Machine-learning estimates, not calculations

- Sb(0001) deposited on Sc-terminated ScB$_{2}$(11$\bar{2}$1): estimated r2SCAN+rVV10 (remark: this method has passed no lab check, and failed one on pairs that react) separation work 1.36 J/m2
- I4/mmm Pt2Si(100) on P4/mmm CuAu(001): estimated r2SCAN+rVV10 ideal work of separation (W$_{sep}$) 3.45 J/m2
- Fm$\bar{3}$m LaSe(100)/P6$_{3}$/mmc NbSe$_{2}$(0001): estimated r2SCAN+rVV10 ideal work of separation (W$_{sep}$) 1.87 J/m2
- Pbam Ti$_{9}$Se$_{2}$(010)/Pa$\bar{3}$ MgTe$_{2}$(100): estimated r2SCAN+rVV10 (remark: this method failed a lab check: work of separation) ideal work of separation (W$_{sep}$) 1.66 J/m2
- Fm$\bar{3}$m Pd(100)/F$\bar{4}$3m GaAs(100): estimated r2SCAN+rVV10 (remark: this method failed a lab check: work of separation) ideal work of separation (W$_{sep}$) 3.35 J/m2
- I4/mmm La$_{2}$BiO$_{2}$(103)/I4/mmm HfH$_{2}$(101): estimated r2SCAN+rVV10 ideal work of separation (W$_{sep}$) 1.31 J/m2
- Immm V$_{3}$B$_{4}$(110)/I4/mcm Zr$_{2}$Ni(101): estimated r2SCAN+rVV10 ideal work of separation (W$_{sep}$) 4.1 J/m2
- C2/m NbAs$_{2}$(001)/P4/mmm K$_{2}$PdCl$_{4}$(111): estimated r2SCAN+rVV10 (remark: this method failed a lab check: work of separation) ideal work of separation (W$_{sep}$) 1.56 J/m2
- Cmcm Pd$_{3}$Te$_{2}$(110)/Pnnm FeAs$_{2}$(010): estimated r2SCAN+rVV10 (remark: this method failed a lab check: work of separation) ideal work of separation (W$_{sep}$) 1.63 J/m2
- Pm$\bar{3}$m NbIr$_{3}$(110)/Fdd2 Y$_{3}$Ge$_{5}$(011): estimated r2SCAN+rVV10 ideal work of separation (W$_{sep}$) 3.99 J/m2
- I4/mcm Mo$_{2}$B(101)/P6/mmm ThNi$_{2}$(10$\bar{1}$0): estimated r2SCAN+rVV10 ideal work of separation (W$_{sep}$) 5.18 J/m2
- Pm$\bar{3}$m LiTl(100)/Pmc2$_{1}$ ScAlN$_{2}$(110) [wurtzite (10-10)]: estimated r2SCAN+rVV10 (remark: this method failed a lab check: work of separation) ideal work of separation (W$_{sep}$) 1.45 J/m2
- Pnma NiGe(101) on P-3m1 La2O3(0001): estimated r2SCAN+rVV10 (remark: this method failed a lab check: work of separation) ideal work of separation (W$_{sep}$) 1.05 J/m2
- CuAu(101) deposited on Y$_{2}$Si$_{2}$O$_{7}$(111): estimated r2SCAN+rVV10 (remark: this method failed a lab check: a work of adhesion's change between two substrates) separation work 0.71 J/m2
- I4/m Hf5Te4(110) on Fd-3m LuRh2(110): estimated r2SCAN+rVV10 ideal work of separation (W$_{sep}$) 2.32 J/m2
- Pm$\bar{3}$m Ca$_{3}$PN(110)/I4/mmm Na$_{4}$OI$_{2}$(001): estimated r2SCAN+rVV10 ideal work of separation (W$_{sep}$) 0.23 J/m2